Neural-network predictions for materials that may not exist (not simulated directly).

| crystal | functional | interfacial energy per unit area (γ_int) [J m-2] |
|---|---|---|
| Nb contact to diamond(100) | ML-DFT-r2SCAN | 3.12 |
| TaNi3 contact to H-terminated diamond(100) | ML-DFT-r2SCAN | 2.58 |
| Ir2Si contact to AlGaN2(0001) | ML-DFT-r2SCAN | 1.45 |
| Cr3Ge on InAlAs2(001) | ML-DFT-r2SCAN | 1.72 |